Estimates from a network trained on simulations for possibly hypothetical materials (not first-principles results):

- PtInBi in P2/m, (110) surface: ML-RPBE adsorption energy of OH by RPBE 0.3 eV
- Ga7N6 in R3m, no. 160, (01-18) face: an ML model of the study of adsorption in HSE06+D4 (starting from r2SCAN's structures) adsorption energy of N by HSE06+D4 0.6 eV
- Gd2Sc6Si3Te4As3 in Amm2, no. 38, (031) face: ML-r2SCAN adsorption energy of HCOO by r2SCAN -3.2 eV
- BaI2Cr2O11 in R-3m, no. 166, (0001) face: ML-RPBE adsorption energy of CH3 by RPBE 0.7 eV
- V2AlAu in P42/mmc, (211) surface: ML-RPBE adsorption energy of H by RPBE -0.7 eV
- W3B2 in P4/mbm, no. 127, (201) face: ML-RPBE adsorption energy of O by RPBE -1.1 eV
- ErV6As6 in P6/mmm, no. 191, (0001) face: an ML model of the study of adsorption in HSE06 (starting from r2SCAN+rVV10's structures) adsorption energy of H by HSE06 -1.2 eV
- Zn3Si2Te6 in Ama2, (100) surface: ML-RPBE adsorption energy of H by RPBE 0.8 eV
- Sr3PdSb2 in Pnma, no. 62, (102) face: an ML model of the study of adsorption in HSE06+D4 (starting from r2SCAN+rVV10's structures) adsorption energy of O by HSE06+D4 -1.0 eV
- AcPt3Sb6Au3 in Imm2, no. 44, (001) face: ML-RPBE adsorption energy of CH3 by RPBE 0.8 eV
- InIr2ScTe2 in P-4m2, no. 115, (110) face: ML-r2SCAN adsorption energy of H by r2SCAN -0.7 eV
- MgTaPt2 in P4/mmm, no. 123, (112) face: ML-RPBE adsorption energy of O by RPBE -1.7 eV
- LaMg4Ag in P-62m, no. 189, (21-30) face: ML-r2SCAN adsorption energy of CH3 by r2SCAN 0.0 eV
- RbHf2NbN4 in P6_3mc, no. 186, (10-10) face: ML-RPBE adsorption energy of N by RPBE -0.3 eV
- Hf2RhN in P6_3/mmc, no. 194, (0001) face: ML-r2SCAN adsorption energy of H by r2SCAN -1.4 eV
- TiAu2Al5 in Pmma, (111) surface: an ML model of the study of adsorption in HSE06+D4 (starting from r2SCAN's structures) adsorption energy of H by HSE06+D4 -0.5 eV